Estimates from a network trained on simulations for possibly hypothetical materials (not simulated directly):

Q: What does ML-r²SCAN on a learned potential's paths give for oxygen vacancy (Va(O)) diffusion in HfCuO3 [Pnma] (ion charge: -2, path: the easiest)?
A: The E_mig is 0.63 eV.

Q: What does ML-HSE06 on a learned potential's paths give for silver vacancy (Va(Ag)) diffusion in Ag2MgSiSe2S2 [C2] (ion charge: 1, path: the easiest)?
A: The E_mig is 0.40 eV.

Q: What does ML-r²SCAN+rVV10 on a learned potential's paths give for interstitial hydrogen (H(i)) diffusion in (NH4)2MgF4 [P21/c] (ion charge: 2, path: the easiest)?
A: The E_mig is 0.27 eV.

Q: What does ML-r²SCAN on a learned potential's paths give for nitrogen vacancy (Va(N)) diffusion in Ho3ZnN [Pnma] (path: the easiest)?
A: The E_mig is 2.95 eV.